Surrogate-model predictions

crystal & functional & remark & ideal work of separation [J m⁻²] \\
\hline
FeNi3 (100) (Pm-3m)/Ni3Si (110) (Pm-3m) stack & ML-r2SCAN+rVV10 & - & 4.9 \\
P63/mmc Hf(10-11) on C2/m NbAs2(001) & ML-r2SCAN+rVV10 & - & 3.9 \\
Hf (10-11) (P63/mmc)/TbTe (100) (Fm-3m) stack & ML-r2SCAN+rVV10 & - & 1.8 \\
Ba2Nb5O9 (001) (P4/mmm)/VFeSb (110) (F-43m) stack & ML-r2SCAN+rVV10 & this method failed a lab check: work of separation & 1.4 \\
ZrTe (11-20) (P-6m2)/FePt (001) (P4/mmm) stack & ML-r2SCAN+rVV10 & - & 2.8 \\
Pm-3m ScPt3(100) on Pnma NiGe(001) & ML-r2SCAN+rVV10 & - & 3.3 \\
ScGe (001) (Cmcm)/LaZn (110) (Pm-3m) stack & ML-r2SCAN+rVV10 & - & 1.9 \\
TaB (001) (Cmcm)/BaH2 (001) (Pnma) stack & ML-r2SCAN+rVV10 & this method failed a lab check: work of separation & 1.5 \\
Co(0001) on S-ended Ti2SC(0001) (211 MAX structure) & ML-r2SCAN+rVV10 & this method has passed no lab check, and failed one on pairs that react & 2.1 \\
Rh (110) (Fm-3m)/Mo3Al2C (110) (P4132) stack & ML-r2SCAN+rVV10 & - & 5.5 \\
Ta3Al2C (110) (P4132)/SrTl (110) (Pm-3m) stack & ML-r2SCAN+rVV10 & - & 2.2 \\
GdSb (100) (Fm-3m)/Ca2Sn (100) (Pnma) stack & ML-r2SCAN+rVV10 & this method failed a lab check: work of separation & 1.2 \\
ZrSe3 (001) (P21/m)/AgCl (110) (Fm-3m) stack & ML-r2SCAN+rVV10 & - & 0.6 \\
Ba3SnO (100) (Pm-3m)/MgPd (100) (Pm-3m) stack & ML-r2SCAN+rVV10 & - & 2.1 \\
I-42d CuAlS2(110) on P63/mmc MnTe(10-12) & ML-r2SCAN+rVV10 & - & 0.5 \\
I-4 Ti3Ge(110) on R-3c LaAlO3(10-14) & ML-r2SCAN+rVV10 & this method failed a lab check: work of separation & 1.7 \\
Ni3Si (110) (Pm-3m)/GeO2 (10-10) (P3121) stack & ML-r2SCAN+rVV10 & this method failed a lab check: work of separation & 2.8 \\
I-42m Cu2CdGeTe4(001) on I-42d CuInTe2(001) & ML-r2SCAN+rVV10 & - & 0.6 \\
SrRuO3 (010) (Pnma)/NdCd (100) (Pm-3m) stack & ML-r2SCAN+rVV10 & - & 5.4 \\
P63/mmc Co(0001) on Fd-3m Pd13Te3(111) & ML-r2SCAN+rVV10 & - & 2.9 \\
Cr (110) (Im-3m)/PbS (111) (Fm-3m) stack & ML-r2SCAN+rVV10 & this method failed a lab check: work of separation & 1.4 \\
TbHg (100) (Pm-3m)/RbHoSe2 (10-14) (R-3m) stack & ML-r2SCAN+rVV10 & this method failed a lab check: work of separation & 1.3 \\
Fm-3m K2Pt(111) on R-3m MgB9N(0001) & ML-r2SCAN+rVV10 & - & 1.5 \\
Sn (101) (I41/amd)/MgTa2O6 (101) (P42/mnm) stack & ML-r2SCAN+rVV10 & this method failed a lab check: work of separation & 0.5 \\